These calculated values have been blurred a little, so none is exact

HfO2 (hafnium oxide) in P2_1/c, S(i) diffusion, monoclinic, 2+ charge state by approximate r2SCAN meta-GGA → migration barrier (within the (1 0 0) plane) 2.24 eV